Estimated by a model fitted to DFT

## tantalum(110)/rock salt-structured scandium nitride (001)
ML-predicted r2SCAN+rVV10 results
remark: this method failed its lab check
work of separation: 2.34 J/m²

## thallium indium disulfide (0001)/CaMg<sub>2</sub>As<sub>2</sub>(0001) interface
ML-predicted r2SCAN+rVV10 results
work of separation: 0.29 J/m²

## tantalum disilicide (0001)/VFeSb(100) interface
ML-predicted r2SCAN+rVV10 results
remark: this method failed a lab check: work of separation
work of separation: 3.15 J/m²

## P63/mmc Ru(0001) on R-3 SbI3(0001)
ML-predicted r2SCAN+rVV10 results
remark: this method failed a lab check: work of separation
work of separation: 1.31 J/m²